## Ag(Hg) alloy at 500 K
ML-DFT (r2SCAN) results
free energy change per solute atom on segregation from the bulk to grain boundaries: -0.14 eV

## Au(Cl) alloy at 500 K
ML-DFT (r2SCAN) results
free energy change per solute atom on segregation from the bulk to grain boundaries: -0.55 eV